According to ML-r2SCAN, YZrCo (Pnma, no. 62) has a reflectance (dip in reflectance) of 48.7 %.
According to ML-r²SCAN+U and HSE06, MgSe4O8 (Pm, no. 6) has a largest harvesting figure of 1.70 GPa.
According to ML-r²SCAN+SOC, TlSrSbBr6 (P312, no. 149) has a valence spin splitting of 12.53 meV.
According to ML-r2SCAN, CsAu(IO3)4 (C2, no. 5) has a largest longitudinal d of 18.0 pC/N.